Surrogate-model predictions

monoclinic HfO2, Li_i-Li_i pair by ML-HSE06 -> binding energy (positive if they attract) (between neutral defects) 0.76 eV
crystalline InGaZnO4, with Ga and Zn ordered in rows, one Ga atom in place of a host Zn atom and Ba at a site normally held by Ga side by side by estimated HSE06 -> energy lowering upon pairing, Ba_Ga(0) + Ga_Zn(+1) → Ba_Ga–Ga_Zn(+1) 0.18 eV